Estimates, from a fitted model

For each compound: ML-estimated refractive index; ML-estimated highest optical phonon frequency [cm⁻¹]; ML-estimated Debye temperature θ_D [kelvins]
Zn3Al2Ge6O18 = 1.73 946 500
FeGe2O2(AsO4)2 = 1.77 965 400
K2TiI6 = 2.39 236 110
Ge0.04Sn0.96Se = 4.52 178 190
Na3Ga3CO6F4 = 1.55 1367 430
Ca0.7Sr0.3MoO4 = 1.93 894 380
Cs2SrB2BrF9 = 1.42 1080 210
Sr2BaSi2O7 (P-42_1m) = 1.70 989 430
Na3MgC2O6F = 1.50 1586 480
AlSBr7 = 2.08 470 120
WO2.5F0.5 = 2.22 1040 340
RhOF = 2.84 639 400
PtZr2Se6 = 4.09 255 210
Cs2K6SnMo3Cl24 = 1.75 372 160
BaSc2I8 = 2.21 230 120
Ba2BrN = 2.29 340 190